Estimates for ideal, clean interfaces

formula, theory, remark, result
P63/mcm Ti5Si3(10-10) on C2/m AlNbO4(110), ML-r2SCAN+rVV10, this method failed a lab check: work of separation, separation work 2.5 J m-2
Pm-3m CoAl(100) on Fm-3m Co2MnSi(211), ML-r2SCAN+rVV10, -, separation work 4.8 J m-2
hcp Er (0001) covered by cubic ThN (100), ML-r2SCAN+rVV10, -, separation work 2.3 J m-2
P-62m CaAgAs(10-10) on F-43m ZnTe(111)B, ML-r2SCAN+rVV10, -, separation work 1 J m-2
CuZn(110) on Si3N4(10−10) (β-silicon nitride structure), ML-r2SCAN+rVV10, this method failed its lab check, ideal work of separation (W_sep) 1.6 J m-2
α2-Ti3Al (10-10) covered by bcc Nb (110), ML-r2SCAN+rVV10, -, separation work 4.1 J m-2
rhombohedral LiCoO2 (0001) covered by hexagonal Pt2Ge (11-21), ML-r2SCAN+rVV10, this method failed a lab check: work of separation, separation work 1.1 J m-2
hexagonal CrSb (0001) covered by cubic RuAl (110), ML-r2SCAN+rVV10, -, separation work 2.9 J m-2
P63/mcm Y5Si3(0001) on Fm-3m Pd(111), ML-r2SCAN+rVV10, -, separation work 3.7 J m-2
Fm-3m KF(100) on P21/m HfSe3(001), ML-r2SCAN+rVV10, -, separation work 0.2 J m-2
tetragonal Th2N2Te (101) covered by hexagonal Tc (10-10), ML-r2SCAN+rVV10, this method failed a lab check: work of separation, separation work 1.7 J m-2
R-3m Ba3P2O8(0001) on R-3 CaPdF6(01-12), ML-r2SCAN+rVV10, -, separation work 0.4 J m-2